Zr$_{5}$Mn$_{4}$ (space group I4/mmm, no. 139) was studied in ML-r2SCAN meta-GGA, where its modulus of elasticity in shear equals 36 GPa.